Q: What does ML-r²SCAN with HSE06 band edges give for interstitial Li in LiPa3O8 [C2/c] (in the growth that favours it most) (remark: further charges may be stable)?
A: The energy of defect formation with the Fermi level at the gap centre is -0.73 eV.

Q: What does an ML model of the study of a defect (r²SCAN, against HSE06's band edges, with one trapped carrier's self-interaction removed) give for La substituting for Sr in cubic perovskite SrSiO<sub>3</sub> (remark: further charges may be stable)?
A: The defect formation energy for a midgap Fermi level, minimized over the allowed atomic chemical potentials is -1.17 eV.

Q: What does ML-r²SCAN+rVV10 with HSE06 band edges give for a Ba antisite on the Ag site in BaAg<sub>2</sub>Te<sub>2</sub> [P-3m1, trigonal] (under the most favorable growth conditions for the defect) (remark: further charges may be stable)?
A: The energy of defect formation with the Fermi level at the gap centre is 2.09 eV.

Q: What does ML-r²SCAN with HSE06 band edges give for a vanadium vacancy in Sn<sub>5</sub>V<sub>8</sub>O<sub>22</sub> [P6<sub>3</sub>/m, hexagonal] (under the most favorable growth conditions for the defect) (remark: further charges may be stable)?
A: The energy of defect formation with the Fermi level at the gap centre is 2.59 eV.

Q: What does ML-r²SCAN with HSE06 band edges give for Cu substituting for Si in FeSi<sub>11</sub>Sn<sub>2</sub> [Cc, monoclinic] (under the most favorable growth conditions for the defect) (remark: further charges may be stable)?
A: The energy of defect formation with the Fermi level at the gap centre is 1.60 eV.

Q: What does an ML model of the study of a defect (r²SCAN, against HSE06's band edges) give for Te substituting for Si in pyrite-type SiN<sub>2</sub> (remark: further charges may be stable)?
A: The defect formation energy for a midgap Fermi level, minimized over the allowed atomic chemical potentials is 6.76 eV.

Task: estimate the ML-r²SCAN with HSE06 band edges result for Sn substituting for Bi in Bi<sub>2</sub>GeO<sub>5</sub> [Cmc2<sub>1</sub>, orthorhombic] (under the most favorable growth conditions for the defect) (remark: further charges may be stable).
Answer: energy of defect formation with the Fermi level at the gap centre 1.56 eV

Q: What does ML-r²SCAN with HSE06 band edges give for a Se vacancy in Cs<sub>2</sub>SiSe<sub>3</sub> [Pnma, orthorhombic] (under the most favorable growth conditions for the defect) (remark: further charges may be stable)?
A: The energy of defect formation with the Fermi level at the gap centre is 1.20 eV.

Q: What does ML-r²SCAN+rVV10 with HSE06 band edges give for Ge substituting for Sb in Sb<sub>2</sub>Te<sub>3</sub> [C2/m, monoclinic] (under the most favorable growth conditions for the defect) (remark: further charges may be stable)?
A: The energy of defect formation with the Fermi level at the gap centre is 0.14 eV.

Q: What does ML-r²SCAN+rVV10 with HSE06 band edges give for As substituting for Te in LaScGeTe<sub>4</sub> [Pc, monoclinic] (under the most favorable growth conditions for the defect) (remark: further charges may be stable)?
A: The energy of defect formation with the Fermi level at the gap centre is 0.41 eV.

Task: estimate the ML-r²SCAN with HSE06 band edges result for Au on Cu's site in Cu2CdGeSe4 [I-42m] (in the growth that favours it most) (remark: further charges may be stable).
Answer: energy of defect formation with the Fermi level at the gap centre 0.48 eV

Task: estimate the ML-r²SCAN with HSE06 band edges result for Al on Be's site in Be2Si2AsP3 [C2] (in the growth that favours it most) (remark: further charges may be stable).
Answer: energy of defect formation with the Fermi level at the gap centre 0.29 eV